Machine-learned estimates follow: all values approximate what the named method would give, and none is a calculation or measurement. Some random noise has been added.

Next is one Se atom in place of a host Si atom directly beside the Zr interstitial in SiGe (remark: all defects neutral), where ML-predicted HSE06 puts the binding energy at about 1.6 eV.
The short answer is that the ML-predicted r2SCAN interfacial work of separation (both surfaces relaxed, impurity retained by the one that binds it more strongly) for a layer of Mg(0001) on a substrate of rock salt-type LiF(110) with a sheet density of 2.6e14 Si atoms per cm² sandwiched between them (remark: not checked against measurements) is about 0.86 J/m2.
We consider C on the O sublattice and H occupying one O site side by side in Y2O3, for which the ML-predicted HSE06 neutral-pair binding energy (positive when the pair is more stable than its separate neutral parts) is about 1.39 eV.
Method: ML-predicted HSE06; property: neutral-state binding energy; structure: Cr occupying one Al site directly beside interstitial W in θ-Al2O3; value: 2.7 eV.
With the ML-predicted HSE06 functional, the pair binding strength (energy by which the neutral pair lies below its separate neutral constituents) for a defect pair in silicon with Ti on the Si sublattice next to Ni substituting for Si works out to about 1.3 eV.
The entry for the vacancy-centred SV cluster in Ge (Fd-3m) after capturing the W interstitial records the ML-predicted HSE06 interstitial detachment energy (cost of moving the added interstitial far from the cluster, all species neutral) as 2.87 eV.
Within the ML-predicted HSE06 approximation, the neutral-pair binding energy for a defect pair in SnO with the F interstitial next to the As_O substitutional defect takes the value 0.5 eV.
Entry for a defect pair in 3C-SiC with the Nb_Si substitutional defect next to an interstitial Mn atom (remark: all defects neutral): ML-predicted HSE06 defect-pair binding energy = 1.2 eV.
For interstitial vanadium at the buried interface of Y-covered SiGe(001) (remark: an idealized interface), we find the ML-predicted r2SCAN segregation energy to be -2.0 eV.
Entry for a vacancy whose nearest neighbours include three Ge in Si (Fd-3m) after capturing interstitial Hf (remark: all defects neutral): ML-predicted HSE06 interstitial trapping energy = 2.9 eV.
We consider Ge containing an extra Pt atom between lattice sites attached to a vacancy with three N on neighbouring lattice sites, for which the ML-predicted HSE06 trapping energy (energy released when the neutral cluster binds one more neutral interstitial) is 1.37 eV.
Evaluating the binding energy (neutral pair relative to its separate neutral parts, positive if bound) for the vanadium adatom as a nearest neighbour of Pt occupying one W site in monolayer WSe2 with ML-predicted HSE06 gives 3.5 eV.
ML-predicted r2SCAN+rVV10 puts the work of separation (relaxed separated slabs minus the joined interface, per unit area, with the impurity on its preferred side) for Pt(111)/rutile-type TiO2(110) with a sheet density of 9.1e14 O atoms per cm² between film and substrate (remark: this method failed a lab check: a work of adhesion's change between two substrates) at about 0.5 J/m2.
The table lists the ML-predicted r2SCAN solute segregation energy (energy with the dopant at its preferred interface site less that with it in the semiconductor) for the amorphous Al0.6Nd0.4O1.5/Si(001) heterointerface hosting interstitial Ru (remark: an idealized interface; a learned potential made the glass) as 0.3 eV.
In ML-predicted HSE06, the binding energy of the added interstitial associated with a vacancy decorated with three Mg on adjacent substitutional sites in germanium after capturing interstitial Ag (remark: all defects neutral) is about 2.9 eV.
